Values estimated by a neural network (not calculations).

Calculations on Zr3Co4Ge4 (Immm, No. 71) with ML-r²SCAN yield an interband ε2 at 1.25 eV of 26.9.